Estimated by a model fitted to DFT

Calculations on Sc replacing a Si atom next to Sc at a Si site in alpha-quartz SiO2 (P3221) with ML-predicted HSE06 yield a binding energy (attraction positive) for Sc_Si(-1) + Sc_Si(0) → Sc_Si–Sc_Si(-1) of 0.68 eV.
Calculations on the F-on-As substitution and one Y atom in place of a host In atom on neighbouring sites in In0.5Ga0.5As, with In and Ga in alternate (001) planes (the real alloy is mostly random) with ML-estimated HSE06 yield an equilibrium binding energy at the valence band's top of 0.58 eV.